None of the values below was calculated or measured; each is a machine-learned estimate of what the named method would yield. Some random noise has been added.

What does surrogate HSE06 hybrid DFT give for the binding energy of the complex for neutral pair from neutral constituents (isolated defects minus complex) of Ni on Ge's site next to O on Si's site in zinc-blende SiGe (F-43m, an ordered alloy)? 1.2 eV.
With surrogate HSE06 hybrid DFT, the complex binding energy (positive means attraction) for neutral pair from neutral constituents for Ti on a lattice site paired with Cu on a lattice site (TiGe–CuGe) in α-Ge is about 0.8 eV.
Turning to a missing La atom next to a Co substitutional on La in A-La2O3, the surrogate HSE06 hybrid DFT E_bind (neutral defects, > 0 is attractive) amounts to -0.5 eV.
The surrogate r2SCAN meta-GGA data give the separation energy per unit area (after relaxation, impurity kept on the side that minimizes the energy) for the TiN(001)/LaAlO$_{3}$(11$\bar{2}$0) (rhombohedral perovskite structure) boundary decorated with sulfur at a coverage of 0.39 ML (remark: not checked against measurements) as 0.15 J/m².
Evaluating the segregation energy (minimum dopant energy over interface sites minus its energy within the semiconductor) for an extra copper atom between lattice sites at an interface site in the Y$_{5}$Ge$_{3}$ (Mn5Si3 type)/Si(111) stack (remark: an idealized interface) with surrogate r2SCAN meta-GGA gives -2.31 eV.
For reference, the surrogate HSE06 hybrid DFT binding energy of the complex (positive if bound) for neutral pair from neutral constituents for Au on C's site next to interstitial Au in C (Fd-3m) is 2.0 eV.
[surrogate HSE06 hybrid DFT] The pair binding energy (neutral charge states, negative if unbound) for a pair of adjacent defects in ML MoSe$_{2}$ comprising the bismuth-on-Se substitution and the copper adatom is about 1.0 eV.
For interstitial Ag next to interstitial Nb in diamond cubic Si (Fd-3m), the pairing energy (isolated defects minus complex) for neutral defects at the surrogate HSE06 hybrid DFT level of theory is 0.4 eV.
What does surrogate r2SCAN meta-GGA give for the energy of segregation (dopant at the optimal interface site minus dopant in the semiconductor) of lithium at an interstitial site placed at the ZrPt$_{3}$-on-SiGe(110) interface (remark: an idealized interface)? -1.2 eV.
Using surrogate r2SCAN meta-GGA, we find that the relaxed interfacial work of separation for CuAu(101) deposited over carbon at 10.4 atoms per nm² on Li$_{3}$PO$_{4}$(110) (lithiophosphate structure) (remark: not checked against measurements) is 0.1 J/m².
When interstitial cobalt bound to the Al2V complex in Ge is treated with surrogate HSE06 hybrid DFT, the neutral-interstitial binding energy is 2.9 eV.
[surrogate r2SCAN meta-GGA] The segregation energy (energy change on moving the dopant from inside the semiconductor to its most stable interface site) for an interface between Sb and Si(001) containing arsenic occupying one Si site (remark: an idealized interface) is -0.8 eV.
For the dopant segregation energy (best interface site relative to the semiconductor interior, negative if the interface is preferred) of the zinc-on-Ge substitution sitting between the TaRu film and the Ge(001) surface (remark: an idealized interface), surrogate r2SCAN meta-GGA yields -0.9 eV.
What does surrogate HSE06 hybrid DFT give for the interstitial trapping energy of one carbon atom in an interstitial position held at a dopant-vacancy complex of composition S3V in diamond-cubic germanium (remark: all defects neutral)? 1.45 eV.
Surrogate r2SCAN meta-GGA | Ru(0001) on LiTaO$_{3}$(10$\bar{1}$0) (lithium niobate structure) with oxygen at a dose of 7.1e14 cm^-2 between them (remark: not checked against measurements) | work of separation (relaxed, with the impurity staying on whichever surface gives the lower energy) | 0.20 J/m²
Next is Auᵢ–Ptᵢ in zircon-type ZrSiO₄, where surrogate HSE06 hybrid DFT puts the binding energy (positive if they attract) (between neutral defects) at about 3.4 eV.
